# A fitted model's guesses (not simulated directly)

[ML-r2SCAN meta-GGA] amorphous Ta0.45Al0.34Mg0.21O1.845 (remark: a learned potential made the glass): energy of formation (E_form) = -3.01 eV per atom
[ML-r2SCAN meta-GGA] a-SiO2-La2O3 (molar ratio 92.5:7.5) (remark: a learned potential made the glass): energy of formation (E_form) = -3.03 eV per atom
[ML-r²SCAN+D3] amorphous Si18As13Te69 (remark: a learned potential made the glass): energy of formation (E_form) = 0.06 eV per atom
[ML-r²SCAN+D3] amorphous Ge0.24As0.16Se0.6 (remark: a learned potential made the glass): energy of formation (E_form) = -0.12 eV per atom
[ML-r²SCAN+D3] amorphous Ge0.58Si0.03Se0.39 (remark: a learned potential made the glass): energy of formation (E_form) = -0.06 eV per atom
[ML-r2SCAN meta-GGA] amorphous Sr0.49Si0.34Ti0.17O1.51 (remark: a learned potential made the glass): energy of formation (E_form) = -3.21 eV per atom
[ML-r2SCAN meta-GGA] amorphous Si71Mg24Al5 oxide (remark: a learned potential made the glass): energy of formation (E_form) = -2.92 eV per atom
[ML-r²SCAN+D3] amorphous Ge0.23Sb0.13Te0.35Se0.29 (remark: a learned potential made the glass): energy of formation (E_form) = -0.06 eV per atom
[ML-r²SCAN+D3] amorphous Si0.27Te0.25Se0.48 (remark: a learned potential made the glass): energy of formation (E_form) = -0.23 eV per atom
[ML-r2SCAN meta-GGA] amorphous La0.44Y0.33Te0.12Ti0.11O1.615 (remark: a learned potential made the glass): energy of formation (E_form) = -3.23 eV per atom
[ML-r²SCAN+D3] amorphous Ga0.11Si0.18Se0.06S0.65 (remark: a learned potential made the glass): energy of formation (E_form) = -0.49 eV per atom
[ML-r²SCAN+D3] amorphous Te0.86S0.14 (remark: a learned potential made the glass): energy of formation (E_form) = 0.10 eV per atom
[ML-r²SCAN+D3] amorphous Ge0.33As0.1Se0.57 (remark: a learned potential made the glass): energy of formation (E_form) = -0.13 eV per atom
[ML-r²SCAN+D3] amorphous Ge0.17Sb0.32S0.51 (remark: a learned potential made the glass): energy of formation (E_form) = -0.17 eV per atom
[ML-r2SCAN meta-GGA] amorphous Ti0.46Si0.37Sc0.17O1.915 (remark: a learned potential made the glass): energy of formation (E_form) = -3.05 eV per atom
[ML-r2SCAN meta-GGA] amorphous Si0.72Ta0.2Al0.08O2.06 (remark: a learned potential made the glass): energy of formation (E_form) = -2.93 eV per atom
[ML-r2SCAN meta-GGA] a-SiO2-La2O3 (molar ratio 88.3:11.7) (remark: a learned potential made the glass): energy of formation (E_form) = -3.09 eV per atom
[ML-r2SCAN meta-GGA] amorphous SrSiAlTiOxNy (Sr:Si:Al:Ti = 41:38:16:5, O:N = 66:34) (remark: a learned potential made the glass): energy of formation (E_form) = -2.49 eV per atom
[ML-r2SCAN meta-GGA] amorphous Al0.59La0.21Si0.2O1.6 (remark: a learned potential made the glass): energy of formation (E_form) = -3.24 eV per atom
[ML-r2SCAN meta-GGA] amorphous SiAlOxNy (Si:Al = 90:10, O:N = 72:28) (remark: a learned potential made the glass): energy of formation (E_form) = -2.31 eV per atom
[ML-r2SCAN meta-GGA] amorphous SiScOxNy (Si:Sc = 90:10, O:N = 88:12) (remark: a learned potential made the glass): energy of formation (E_form) = -2.70 eV per atom
[ML-r²SCAN+D3] amorphous Si0.24Te0.76 (remark: a learned potential made the glass): energy of formation (E_form) = 0.04 eV per atom
[ML-r²SCAN+D3] amorphous As0.36Sb0.06Se0.1S0.48 (remark: a learned potential made the glass): energy of formation (E_form) = -0.07 eV per atom
[ML-r2SCAN meta-GGA] amorphous Si0.68Y0.19Al0.13O1.84 (remark: a learned potential made the glass): energy of formation (E_form) = -3.10 eV per atom
[ML-r2SCAN meta-GGA] amorphous AlSiSrOxNy (Al:Si:Sr = 57:40:3, O:N = 77:23) (remark: a learned potential made the glass): energy of formation (E_form) = -2.55 eV per atom
[ML-r2SCAN meta-GGA] amorphous Sc55Si38Ta7 oxide (remark: a learned potential made the glass): energy of formation (E_form) = -3.30 eV per atom
[ML-r²SCAN+D3] amorphous Si49Sb12S39 (remark: a learned potential made the glass): energy of formation (E_form) = -0.28 eV per atom
[ML-r²SCAN+D3] amorphous Ge0.3As0.07Se0.63 (remark: a learned potential made the glass): energy of formation (E_form) = -0.15 eV per atom
[ML-r²SCAN+D3] amorphous Si0.54Te0.11S0.35 (remark: a learned potential made the glass): energy of formation (E_form) = -0.29 eV per atom
[ML-r2SCAN meta-GGA] amorphous Mg41Al32Si19Mn8 oxide (remark: a learned potential made the glass): energy of formation (E_form) = -2.94 eV per atom
[ML-r2SCAN meta-GGA] amorphous Se81Sr16Ti3 oxynitride with 26% N (remark: a learned potential made the glass): energy of formation (E_form) = -1.42 eV per atom
[ML-r²SCAN+D3] amorphous Ge0.07Si0.22Te0.71 (remark: a learned potential made the glass): energy of formation (E_form) = 0.04 eV per atom